Estimates, from a fitted model

For each compound: ML-estimated Debye temperature Θ_D [K]; ML-estimated average atomic volume [Å³]; ML-estimated melting point [K]
SeF4 184, 15.68, 250
intermetallic NbAlFe2 578, 12.96, 1947
intermetallic ZnPt7 249, 14.86, 1750
V5Cu2 415, 13.34, 1479
Li2Co3B 432, 11.10, 1225
intermetallic Ta2ScOs 289, 17.64, 2345
Co1.6Fe0.4CrGa 393, 12.04, 1470
intermetallic Y4Ga12Pd 346, 18.70, 1261